# Machine-learning estimates for real and hypothetical materials

crystal, symmetry, method, mean electron mass [m_e]
AgTaF6, R-3m, ML-r²SCAN+rVV10, 2.49